Estimates, from a fitted model

# ML-estimated lattice constant c [nm]
Rb21Tl3Mo12O16 (R-3c), 1.091
Ti1.71V1.29AlC2 (P6_3/mmc, hexagonal), 1.774
YbFe0.12Si2Rh1.88 (I4/mmm, tetragonal), 1.027
Ag9TbTe6 (I4/mcm, tetragonal), 0.846
GaRbSe2 (I4/mcm, tetragonal), 0.836
TlH3C6Br2O (I4_1/a, tetragonal), 0.868
Ba31Ga20 (I4/mcm, tetragonal), 1.469
EuAl2.8Ga1.2 (I4/mmm, tetragonal), 1.173
Rb8GeO6 (P6_3cm, hexagonal), 0.966
CaRhGe3 (I4mm), 1.059
Al2AsNi8 (P4/mmm, tetragonal), 0.809
CuErSn (P-62m, hexagonal), 0.629
Ti6NiBi2 (P-62m, hexagonal), 0.3191
CeIr6Ge4 (P-6m2, hexagonal), 0.4783
Sr2TmFe3O8 (P4/mmm), 1.106
Ag2CdGe0.2Sn0.8Se4 (I-42m, tetragonal), 1.276
HfTe2I12 (R-3c, rhombohedral), 1.885
Ni2Sn2Rh (I4/mmm, tetragonal), 0.792
Cs2Ca(SeO3)2 (R-3m, rhombohedral), 1.465
Nb4In3Mo (I4/mcm, tetragonal), 0.698
NaNdEuH2O2 (I4/mmm), 1.276
K2RhCl6 (P-3m1, trigonal), 0.693
S3P2 (P4/mbm, tetragonal), 0.751
Ce6HgSe2 (P-62m, hexagonal), 0.693